These calculated values have been blurred a little, so none is exact

With approximate HSE, we obtain for Hf on Al's site next to a vacancy of Al in wurtzite AlN (space group P63mc) (remark: v_Al can rearrange into a lower defect) a binding energy (positive if they attract) (between neutral defects) of 4.35 eV.
With approximate HSE, we obtain for the titanium–fluorine complex (Ti_Hf–F_O) in orthorhombic hafnium oxide (space group No. 29) a binding energy (positive if they attract) (F_O(+1) + Ti_Hf(-2) → F_O–Ti_Hf(-1)) of 1.17 eV.